Machine-learned estimates follow: all values approximate what the named method would give, and none is a calculation or measurement. Some random noise has been added.

For the segregation energy (energy change on moving the dopant from inside the semiconductor to its most stable interface site) of an interstitial nitrogen atom at the buried interface of lead-covered silicon(100) (remark: an idealized interface), ML-predicted r²SCAN yields -2.2 eV.
The dopant segregation energy (positive if the dopant prefers the semiconductor interior to every interface site) for Ta0.7La0.3O2.2 on silicon(100) with an interstitial scandium atom at the interface (remark: an idealized interface; a learned potential made the glass), according to ML-predicted r²SCAN, is -4.5 eV.
In the case of silver at an interstitial site in the interfacial region of cobalt aluminide/silicon(100) (remark: an idealized interface), the minimum segregation energy (interface minus semiconductor interior, at the most favourable site) from ML-predicted r²SCAN is about -2.10 eV.
ML-predicted r²SCAN dopant segregation energy for substitutional tellurium on the Si site at the silicon(111) face beneath a layer of erbium bismuthide (relaxed from COD 1539423) (remark: an idealized interface): about -2.7 eV.
The ML-predicted r²SCAN result for the solute segregation energy (energy with the dopant at its preferred interface site less that with it in the semiconductor) of Pd5In3 (relaxed from COD 1539292) on silicon(111) with one hydrogen atom in an interstitial position at the interface (remark: an idealized interface) is about -0.9 eV.
ML-predicted r²SCAN solute segregation energy (energy with the dopant at its preferred interface site less that with it in the semiconductor) for a single zinc atom replacing Si in the interfacial region of gallium (α-gallium)/silicon(111) (remark: an idealized interface): about -0.95 eV.
